# A fitted model's guesses for real and hypothetical materials

AsO8VY2 [I-4m2, #119], temperature: 300 K / ML-r2SCAN / frequency at 90% cumulative lattice thermal conductivity: 191 cm⁻¹
FeLa2O6Sr3 [C2/m, #12], temperature: 300 K / ML-r2SCAN+U / frequency at 90% cumulative lattice thermal conductivity: 149 cm⁻¹
BaC2F2O6Zn2 [Cmcm, #63], temperature: 300 K / ML-r2SCAN / frequency at 90% cumulative lattice thermal conductivity: 168 cm⁻¹
Ba2N4NaRe [P21/m, #11], temperature: 300 K / ML-r2SCAN / frequency at 90% cumulative lattice thermal conductivity: 149 cm⁻¹
Fe6Mn3O18W [C2/m, #12], temperature: 300 K / ML-r2SCAN / frequency at 90% cumulative lattice thermal conductivity: 190 cm⁻¹
MgSe2SnTe2Tl2 [C2, #5], temperature: 300 K / ML-r2SCAN+rVV10 / frequency at 90% cumulative lattice thermal conductivity: 109 cm⁻¹
Al2Ga6S9Te3 [P2, #3], temperature: 300 K / ML-r2SCAN / frequency at 90% cumulative lattice thermal conductivity: 73.0 cm⁻¹
H4LaN7 [P42/mbc, #135], temperature: 300 K / ML-r2SCAN / frequency at 90% cumulative lattice thermal conductivity: 122 cm⁻¹
NY [Fm-3m, #225], temperature: 300 K / ML-r2SCAN / frequency at 90% cumulative lattice thermal conductivity: 292 cm⁻¹
CaB2Te4 [Cccm], at 300 K / ML-r2SCAN / frequency at 90% cumulative lattice thermal conductivity: 139 cm⁻¹
SnGe2Si [I-42d], at 300 K / ML-r2SCAN / frequency at 90% cumulative lattice thermal conductivity: 99 cm⁻¹
SrCo(SeO3)2 [C2/c], at 300 K / ML-r2SCAN / frequency at 90% cumulative lattice thermal conductivity: 153 cm⁻¹